Surrogate-model predictions

* F-43m CdTe(111)B on R-3m RbHoO2(0001): ML-r²SCAN+rVV10 work of separation 0.4 J/m²
* PtCoO2(01-12)/PdCu3(100) junction: ML-r²SCAN+rVV10 work of separation 2.5 J/m²
* GeSe(100)/RbYS2(10-14) junction: ML-r²SCAN+rVV10 work of separation 0.4 J/m²
* AgI(110)/CuInTe2(001) junction: ML-r²SCAN+rVV10 work of separation 0.2 J/m²
* BiGaO3(001)/KF(100) junction: ML-r²SCAN+rVV10 work of separation 0.5 J/m²
* K2PtS2(011)/LiH(100) junction: ML-r²SCAN+rVV10 work of separation 0.3 J/m²
* Fm-3m HfC(100) on P63/mmc NiSb(0001): ML-r²SCAN+rVV10 work of separation 3 J/m²
* RbDyO2(10-14)/Si2N2O(110) junction: ML-r²SCAN+rVV10 work of separation 1.6 J/m²